Estimates, from a fitted model

# ML-estimated indentation hardness [GPa]
Mg0.14Rh0.86: 1.9
AgCr2B2: 10
Ti0.44V0.56C: 34
FePr2Si2: 6.9
N12Se: 0.9
ZnGeW: 5.7
MoCeP4: 7.8
TbTl9S6 (I4/mcm, tetragonal): 0.76
Ti0.9Ta0.1: 3.0
TiF12: 1.0
Ta2SnC: 4.4
Fe0.07Ni0.93: 1.5
Ta0.4V0.6C: 32
NaSi0.25Ge0.75: 2.0
Cu2SnP2S6: 2.1
CuCaSi: 5.3